| formula | space group | case | method | remark | result |
|---|---|---|---|---|---|
| NaLiF2 | Pnma | - | ML-HSE06 | - | high-frequency dielectric constant 1.86 |
| NiSi deposited on α-Ga2O3(0001) | - | - | ML-r²SCAN | - | interface energy per unit area -0.43 J/m^2 |
| (131) Ac3IrC4 surface | C2/m | - | ML-RPBE | - | ΔE_H (RPBE) -0.44 eV |
| amorphous SiO2–HfO2 dielectric stack incorporating a layer of Sr–Mg–O with cation fractions of 50% Sr and 50% Mg | - | - | ML-r²SCAN | a learned potential made the glass; this method failed a lab check; the HfO2 is largely crystalline | ΔVT -0.830 V |
| ErBi deposited on InGaP2(001) | - | - | ML-r2SCAN with HSE06 band edges | this method failed a lab check; 4f levels left out | barrier height ΦBn 0.66 eV |
| bilayer of CrOF | - | - | ML-r2SCAN+rVV10 | this method failed a lab check | work of adhesion 0.346 J/m^2 |
| Rh2GeS5 | Pnnm | - | ML-r2SCAN+rVV10 | - | estimated energy gap 0.62 eV |
| Ba7V2Pb3O15 | P21/c | Pb migration by the interstitial mechanism, charge: 2, path: the easiest | ML-HSE06 on a learned potential's paths | - | migration barrier Em 0.43 eV |
| (1-10) MgSe surface | P1 | from the bulk band edges | ML-r²SCAN | - | ionization energy 6.39 eV |
| CdSnAsP | I212121 | oxygen replacing arsenic (O_As), Δμ at the growth limit of lowest defect ΔHf | ML-r2SCAN+rVV10 with HSE06 band edges | further charges may be stable | E_form (EF at midgap) 1.68 eV |
| Ac2BiO2 | Cmcm | - | ML-r2SCAN+U | without LO-TO splitting | highest optical phonon frequency at Γ 440 cm^-1 |
| IrO2 on AlGaAs2(001) | - | - | ML-r²SCAN | - | interface energy per unit area -4.16 J/m^2 |
| AgAl5S8 | P-4 | - | ML-r²SCAN | without LO-TO splitting | highest optical phonon frequency at Γ 495 cm^-1 |
| Ag2InGaS4 | I-4 | - | ML-r²SCAN | - | high-frequency dielectric constant 6.43 |
| BaCaAuBi | F-43m | - | ML-r2SCAN+rVV10 | - | K0 39.7 GPa |
| GaP/AlxGa1−xAs (x = 0.75) heterostructure, pseudomorphic on AlAs0.1875P0.8125(001) | - | - | ML-HSE06 with spin–orbit coupling | this method failed a lab check | valence-band edge of GaP above that of Al0.75Ga0.25As -0.14 eV |